Estimates, from a fitted model

For each compound: ML-estimated nanoindentation hardness [GPa]; ML-estimated formation enthalpy [eV/atom]; ML-estimated highest optical phonon frequency [cm⁻¹]; ML-estimated mean atomic volume [Å³ per atom]
MnCo3B 8.7, -0.22, 590, 10.10
LaZrTiNbV 2.75, -0.03, 270, 21.6
KSbV2O8 3.89, -2.2, 980, 15.35
NdTl2P2S7 1.40, -0.9, 570, 24.9
WNi 6.8, -0.04, 250, 13.19
Hf0.14Nb0.86B2 24.6, -0.78, 830, 9.11
Ta2FeZn2O8 8.0, -2.5, 820, 11.35
Tm2BIr4Pd2 [Fm-3m] 7.2, -0.80, 480, 15.20
Pt7Co6 2.13, -0.11, 220, 13.39
lanthanum digermanide 2.89, -0.71, 230, 23.4
MnRhNiPd 2.47, -0.23, 250, 13.57
CdHOBr 1.09, -1.2, 1900, 16.22
BePbO3 7.3, -1.7, 810, 11.01
TiRhZn2 3.99, -0.48, 260, 14.32
HfPdTiPtZr 6.3, -0.80, 280, 17.90
LaSi2Rh2 7.7, -1.1, 380, 17.36
Pr2AlSi2 [Cmmm] 5.6, -0.76, 410, 22.5
KYbV4O12 6.2, -2.7, 1000, 14.59
YbNi6 3.70, -0.23, 310, 12.87
Cl0.67Au0.33 0.81, -0.31, 370, 25.5
Hg3S2Br0.05Cl1.95 0.480, -0.54, 370, 25.6
YIn7Se2 1.19, -0.49, 170, 26.4
Na9BiSe6 1.01, -1.1, 210, 25.4
BaLaSb [P63/mmc] 2.13, -1.0, 140, 37.4
SnTe2 0.92, -0.21, 170, 31.5
Nd0.8Y0.2 0.52, -0.05, 130, 33.5
Ca8ScP5O6 6.2, -2.4, 650, 18.13
Mg0.88Al0.12O2 8.8, -2.2, 910, 10.00
AlFe2B 9.9, -0.34, 650, 10.16
K2Sn0.4Si0.6HgSe4 1.03, -0.9, 400, 28.2
lanthanum chromate(V) 6.8, -2.8, 870, 14.23